Surrogate-model predictions:

ML-HSE06 run on La2CuZrO6 (Pca21) finished: estimated band gap = 3.06 eV
ML-GW (G0W0@r2SCAN) run on CuNa2P (No. 2) finished: estimated band gap = 1.18 eV
ML-HSE06 run on Ba2TiO6Te (No. 8) finished: estimated band gap = 3.58 eV
ML-HSE06 run on Mo6LiNaK2Se8 (No. 2) finished: estimated band gap = 1.69 eV
ML-HSE06 run on Ba2N2I (No. 15) finished: estimated band gap = 0.47 eV
ML-HSE06+D3 run on ScIrSeS2 (Pnma) finished: estimated band gap = 1.69 eV
ML-HSE06 run on US4Cl (No. 2) finished: estimated band gap = 1.81 eV
ML-HSE06 run on GaSr2KO4 (No. 31) finished: estimated band gap = 4.43 eV
ML-HSE06 run on C3NbSe2 (No. 63) finished: estimated band gap = 0.00 eV
ML-HSE06 run on La3ScAg6Sb5As (P1) finished: estimated band gap = 0.28 eV
ML-HSE06 run on Ba3PbCa2 (No. 129) finished: estimated band gap = 0.00 eV
ML-GW (G0W0@r2SCAN) run on CaCl2·H2O (No. 62) finished: estimated band gap = 8.72 eV
ML-HSE06 run on Bi4BaO6Cl2 (No. 139) finished: estimated band gap = 1.79 eV
ML-HSE06+D3 run on AsTeBr (P21/c) finished: estimated band gap = 1.76 eV
ML-HSE06 run on GaSbSi2Se6 (P312) finished: estimated band gap = 1.29 eV
ML-HSE06 run on PtPdZrMg (No. 216) finished: estimated band gap = 0.00 eV
ML-HSEsol run on CdHg3Ca8Se12 (No. 1) finished: estimated band gap = 2.17 eV
ML-HSE06 run on Cd2CO4 (No. 95) finished: estimated band gap = 3.28 eV
ML-HSE06 run on In2O (P21/m) finished: estimated band gap = 0.00 eV
ML-HSE06 run on Be2Pd3Li3 (No. 143) finished: estimated band gap = 0.00 eV
ML-HSE06 run on Hf8CsN11 (No. 164) finished: estimated band gap = 2.61 eV
ML-HSE06 run on MgAs2O6 (No. 136) finished: estimated band gap = 2.88 eV
ML-DD-r2SCANH with spin-orbit coupling run on Sr2Mg4BeZn2S9 (P-1) finished: estimated band gap = 4.71 eV
ML-HSE06 run on SnCu16Si7Se16S8 (No. 6) finished: estimated band gap = 1.35 eV